Surrogate-model predictions

We ran ML-estimated r2SCAN+rVV10 on the Zr5Si3 (10-10)/Ca3SiO (001) interface (remark: this method failed a lab check: work of separation) and found that its W_sep is 1.26 J/m^2. We ran ML-estimated r2SCAN+rVV10 on the Mo2GaC (10-12)/Al (100) interface and found that its W_sep is 2.69 J/m^2. We ran ML-estimated r2SCAN+rVV10 on Pm-3m ScPd3(100) on P63/mcm Hf5Ge3(10-10) and found that its W_sep is 4.15 J/m^2. We ran ML-estimated r2SCAN+rVV10 on the NbO (100)/Ba2MgWO6 (100) interface (remark: this method failed a lab check: work of separation) and found that its W_sep is 4.13 J/m^2. When the PbF2 (110)/Sr2SnS4 (010) interface is calculated with ML-estimated r2SCAN+rVV10, the W_sep is 0.77 J/m^2. We ran ML-estimated r2SCAN+rVV10 on Fm-3m ThN(111) on P-4m2 CdZnTe2(112) [zincblende (110)] (remark: this method failed a lab check: work of separation) and found that its W_sep is 1.65 J/m^2. When the Mo3B2 (100)/TaB (001) interface is calculated with ML-estimated r2SCAN+rVV10, the W_sep is 4.98 J/m^2. We ran ML-estimated r2SCAN+rVV10 on an Os (0001)/WSi-terminated W5Si3 (110) stack (remark: this method has passed no lab check, and failed one on pairs that react) and found that its W_sep is 5.08 J/m^2. When the MnIr (110)/Mo2C (101) interface is calculated with ML-estimated r2SCAN+rVV10, the W_sep is 4.25 J/m^2. When P-31c Ti3O(0001) on Pm-3m HoHg(100) is calculated with ML-estimated r2SCAN+rVV10, the W_sep is 3.33 J/m^2. We ran ML-estimated r2SCAN+rVV10 on a RuAl (110)/RuO2 (110) stack (remark: this method has passed no lab check, and failed one on pairs that react) and found that its W_sep is 3.24 J/m^2. When the RuSb2 (101)/Ba2ZrS4 (001) interface is calculated with ML-estimated r2SCAN+rVV10, the W_sep is 0.89 J/m^2. We ran ML-estimated r2SCAN+rVV10 on I4/mmm Pt2Si(100) on Pm-3m Ti3InN(100) and found that its W_sep is 3.38 J/m^2. When the YCu5 (0001)/La4Ti3O12 (0001) interface is calculated with ML-estimated r2SCAN+rVV10 (remark: this method failed a lab check: work of separation), the W_sep is 1.28 J/m^2. We ran ML-estimated r2SCAN+rVV10 on the Al4C3 (0001)/K2Te (110) interface and found that its W_sep is 0.4 J/m^2. We ran ML-estimated r2SCAN+rVV10 on the CaTi2O4 (001)/TiRe (100) interface and found that its W_sep is 2.85 J/m^2. When the Mo (100)/PtCoO2 (0001) interface is calculated with ML-estimated r2SCAN+rVV10, the W_sep is 6.35 J/m^2. We ran ML-estimated r2SCAN+rVV10 on Nb(110) on HfGeO4(001) (scheelite structure) (remark: this method failed a lab check: a work of adhesion's change between two substrates) and found that its W_sep is 2.98 J/m^2. We ran ML-estimated r2SCAN+rVV10 on a Sr (111)/BeO (11−20) stack (remark: this method failed a lab check: a work of adhesion's change between two substrates) and found that its W_sep is 0.45 J/m^2. We ran ML-estimated r2SCAN+rVV10 on a Ca (111)/baddeleyite-type HfO2 (001) stack (remark: this method failed a lab check: a work of adhesion's change between two substrates) and found that its W_sep is 1.75 J/m^2. We ran ML-estimated r2SCAN+rVV10 on a Li (110)/Ta-terminated tungsten carbide-type TaN (10−11) stack (remark: this method has passed no lab check, and failed one on pairs that react) and found that its W_sep is 2.13 J/m^2. When the LaMg3 (100)/Mg (0001) interface is calculated with ML-estimated r2SCAN+rVV10, the W_sep is 1.39 J/m^2. When the ScGe (111)/SrPd2 (110) interface is calculated with ML-estimated r2SCAN+rVV10, the W_sep is 2.29 J/m^2. We ran ML-estimated r2SCAN+rVV10 on P63/mmc Zr(0001) on Pm-3m CsPbCl3(100) (remark: this method failed a lab check: work of separation) and found that its W_sep is 1.98 J/m^2. We ran ML-estimated r2SCAN+rVV10 on the ZrN (100)/Ta (111) interface and found that its W_sep is 3.25 J/m^2. When the fcc Co (111)/YH2 (111) interface is calculated with ML-estimated r2SCAN+rVV10, the W_sep is 2.39 J/m^2. We ran ML-estimated r2SCAN+rVV10 on the Cu3Au (111)/tetragonal ZrO2 (100) interface (remark: this method failed a lab check: work of separation) and found that its W_sep is 1.03 J/m^2. When the Ba2NF (0001)/Ge2As2Te5 (0001) interface is calculated with ML-estimated r2SCAN+rVV10, the W_sep is 0.57 J/m^2. When the PdHg (101)/LaPb3 (110) interface is calculated with ML-estimated r2SCAN+rVV10, the W_sep is 1.82 J/m^2. When the NbTe4 (100)/Bi2O2Te (101) interface is calculated with ML-estimated r2SCAN+rVV10 (remark: this method failed a lab check: work of separation), the W_sep is 0.38 J/m^2. We ran ML-estimated r2SCAN+rVV10 on a CuPd (110)/MgSiN2 (100) stack (remark: this method failed its lab check) and found that its W_sep is 2.11 J/m^2. When the SrGa4 (101)/Ni3N (10-11) interface is calculated with ML-estimated r2SCAN+rVV10, the W_sep is 3.91 J/m^2.